ML estimates for possibly hypothetical materials.

BeReO4 [Pnma], (110) surface
functional: ML-r2SCAN+U+rVV10
VBM depth below vacuum: 6.19 eV

Li3YTe3 [No. 148], (0001) face
functional: ML-r2SCAN meta-GGA
VBM depth below vacuum: 4.74 eV

Pb2TeO5 [No. 15], (1 0 0) face
functional: ML-r2SCAN meta-GGA
VBM depth below vacuum: 5.80 eV

MoO3 [No. 62], (1 0 0) face
functional: ML-r2SCAN+D4
VBM depth below vacuum: 8.76 eV

Cs2K2Al2SnTe7 [C2/m], (100) surface
functional: ML-r2SCAN+rVV10
VBM depth below vacuum: 4.39 eV

CsLi2I3 [No. 115], (0 0 1) face
functional: ML-r2SCAN+rVV10
VBM depth below vacuum: 5.20 eV

C12H16N2 [No. 14], (1 1 -1) face
functional: ML-r2SCAN+rVV10
VBM depth below vacuum: 5.20 eV

CaLa2GeO6 [No. 14], (0 1 1) face
functional: ML-r2SCAN meta-GGA
VBM depth below vacuum: 4.27 eV

SrPbSeS [P4/mmm], (001) surface
functional: ML-r2SCAN+rVV10
VBM depth below vacuum: 4.55 eV

SrFeVO5 [No. 58], (1 0 0) face
functional: ML-r2SCAN meta-GGA
VBM depth below vacuum: 5.86 eV

Cs3RbTlAl3S8 [C2], (100) surface
functional: ML-r2SCAN meta-GGA
VBM depth below vacuum: 4.61 eV

AgCa2AlS4 [No. 121], (1 0 2) face
functional: ML-r2SCAN+rVV10
VBM depth below vacuum: 5.10 eV

TiTeF8 [No. 19], (1 1 0) face
functional: ML-r2SCAN meta-GGA
VBM depth below vacuum: 9.50 eV

NaI·2H2O [No. 2], (0 1 0) face
functional: ML-r2SCAN+rVV10
VBM depth below vacuum: 6.13 eV

Mg7Zn5O12 [No. 76], (1 1 0) face
functional: ML-r2SCAN meta-GGA
VBM depth below vacuum: 5.11 eV

BeSiP2 [I-42d], (102) surface
functional: ML-r2SCAN meta-GGA
VBM depth below vacuum: 5.69 eV

RaGaAs9 [No. 82], (3 1 0) face
functional: ML-r2SCAN meta-GGA
VBM depth below vacuum: 4.45 eV

LiLaYTiO5Br [P4/nmm], (001) surface
functional: ML-r2SCAN+rVV10
VBM depth below vacuum: 7.37 eV

Ba3SnO4 [No. 31], (1 0 1) face
functional: ML-r2SCAN meta-GGA
VBM depth below vacuum: 3.15 eV

La2Ta3Nb3O18 [P-6], (10-10) surface
functional: ML-r2SCAN meta-GGA
VBM depth below vacuum: 7.42 eV

Li2ZnBr4 [P21/m], (10-1) surface
functional: ML-r2SCAN meta-GGA
VBM depth below vacuum: 7.16 eV

YMgAuO3 [No. 186], (10-12) face
functional: ML-r2SCAN meta-GGA
VBM depth below vacuum: 4.56 eV

C17H18O [P-1], (011) surface
functional: ML-r2SCAN+rVV10
VBM depth below vacuum: 5.22 eV

Na3Cu3P2 [No. 166], (0001) face
functional: ML-r2SCAN+rVV10
VBM depth below vacuum: 2.73 eV

SnF2 [No. 164], (0001) face
functional: ML-r2SCAN+rVV10
VBM depth below vacuum: 5.95 eV

Ca5Ag2O8 [No. 71], (0 1 3) face
functional: ML-r2SCAN meta-GGA
VBM depth below vacuum: 4.90 eV

Ti3In8RuO20 [P-62m], (20-21) surface
functional: ML-r2SCAN meta-GGA
VBM depth below vacuum: 5.46 eV

NaRuO3 [No. 62], (2 1 1) face
functional: ML-r2SCAN+rVV10
VBM depth below vacuum: 5.65 eV

InPaS4 [No. 13], (1 1 1) face
functional: ML-r2SCAN meta-GGA
VBM depth below vacuum: 6.32 eV

K2ZnTiO4 [I-42m], (001) surface
functional: ML-r2SCAN meta-GGA
VBM depth below vacuum: 3.79 eV

Nd3LuTa12O36 [No. 8], (0 1 0) face
functional: ML-r2SCAN meta-GGA
remark: 4f levels left out
VBM depth below vacuum: 6.85 eV

PtO(OH)2 [No. 19], (0 1 4) face
functional: ML-r2SCAN meta-GGA
VBM depth below vacuum: 6.17 eV